| Crystal | Symmetry | Method | Remark | Result |
|---|---|---|---|---|
| amorphous B36H39Zr16Si9 at 2.345 g/cm³ | - | ML-r2SCAN+rVV10 | a learned potential made the glass | energy of formation from the elements -0.1 eV atom⁻¹ |
| C18H14N8 | P-1, no. 2 | ML-r2SCAN+rVV10 | - | bulk modulus B 13 GPa |
| junction between MgS and Ge0.9375Sn0.0625 on a (001) GaAs substrate | - | ML-HSE06 with spin–orbit coupling | this method failed a lab check | VBO (MgS relative to Ge0.9375Sn0.0625) -2.5 eV |
| Os2DySb2 (001) | I4/mmm, no. 139 | ML-r²SCAN | - | surface formation energy 0.6 J/m2 |
| Ca2BaRhO6 | C2/m | ML-r2SCAN+U | - | bulk modulus B 104 GPa |
| I4/mmm Rb2CaH4(001) on P-3m1 BaMg2As2(0001) | - | ML-r2SCAN+rVV10 with HSE06 band edges | - | VBO (Rb2CaH4 relative to BaMg2As2) -2.4 eV |
| PbO(001)–W(110) interface | - | ML-r2SCAN+rVV10 with HSE06 band edges | - | Schottky barrier Φn 0.6 eV |
| TaZnLiO4 | P4122, no. 91 | ML-r²SCAN | - | heat of formation -2.5 eV atom⁻¹ |